Estimated by a model fitted to DFT

VRh$_{3}$(110)/YPt$_{2}$(110) interface / estimated r2SCAN+rVV10 / work of interfacial separation: 4.71 J/m^2
Mg$_{2}$Si(111)/RbLuS$_{2}$(10$\bar{1}$4) interface / estimated r2SCAN+rVV10 / work of interfacial separation: 0.65 J/m^2
Ir$_{3}$Ge$_{7}$(110)/TaGe$_{2}$(10$\bar{1}$0) interface / estimated r2SCAN+rVV10 / work of interfacial separation: 2.71 J/m^2
SrGa$_{4}$(101)/WSe$_{2}$(0001) interface / estimated r2SCAN+rVV10 (remark: this method failed a lab check: work of separation) / work of interfacial separation: 0.72 J/m^2
Fd-3m LaMg2(100) on P63/mmc Ti(0001) / estimated r2SCAN+rVV10 / work of interfacial separation: 2.54 J/m^2
Ga$_{2}$AsP(100) [zincblende (110)]/LaTaO$_{4}$(001) interface / estimated r2SCAN+rVV10 / work of interfacial separation: 0.87 J/m^2
hexagonal CdS(0001)B/Ag$_{5}$SbS$_{4}$(110) interface / estimated r2SCAN+rVV10 / work of interfacial separation: 0.65 J/m^2
ThTe(100)/TmMg(100) interface / estimated r2SCAN+rVV10 / work of interfacial separation: 2.78 J/m^2